ML estimates for known or invented materials (not first-principles results)

LaScIr2Ga2 (P-6m2), (10-12) surface; ML-r2SCAN; adsorption energy of CH₃ calculated with the r²SCAN functional: 0.18 eV